Values estimated by a neural network for known or invented materials.

Crystal; Symmetry; Theory; Conduction-band effective mass [m_0]
Br2H6N2Sr; R-3m, no. 166; ML-r²SCAN+rVV10; 0.39